Surrogate-model predictions for possibly hypothetical materials:

Ba3SrSb8Te16 (P4/mnc), (112) surface; ML-r2SCAN+rVV10; ionization energy 4.7 eV
SnY2O4Se (Pbcm); ML-r²SCAN; CBM effective mass 0.4 m_e
Bi3Gd (Pm-3m); ML-GGA-PBEsol; room-temperature resistivity 39 μΩ-cm
ErWO4Cl (P-1); ML-r²SCAN (remark: without LO-TO splitting); highest-frequency Γ mode without LO–TO splitting 1004 cm^-1
ZnSnSeF6 (P-31c); ML-r2SCAN+U and HSE06; ion-clamped dielectric constant 2.9
La2Ga3Ge (Fmmm); ML-r²SCAN; E_form -0.9 eV/atom
AsBr2F (Pnma); ML-HSE06+D3; estimated E_gap 4.3 eV
amorphous As-Te-Ge-Se (21 at.% Te, 19 at.% Ge and 16 at.% Se, balance As); ML-r2SCAN+rVV10 (remark: a learned potential made the glass); energy of formation from the elements 0.0 eV/atom
In0.1875Ga0.8125N/Al0.6875Ga0.3125N on Al0.375Ga0.625N(0001); ML-HSE06 + spin-orbit coupling (remark: this method failed a lab check); Ev(In0.1875Ga0.8125N) - Ev(Al0.6875Ga0.3125N) 0.8 eV
GaSe (P63/mmc), F on the Se site; ML-r2SCAN+rVV10 with HSE06 band edges (remark: further charges may be stable); ε(+1/0) − Ev 0.7 eV
ordered GaSb0.25As0.75 (P-43m), (2 1 0) surface, from the bulk band edges; ML-r2SCAN+rVV10; ionization energy 4.8 eV
BiIrSe (P213); ML-r²SCAN; CBM effective mass 0.7 m_e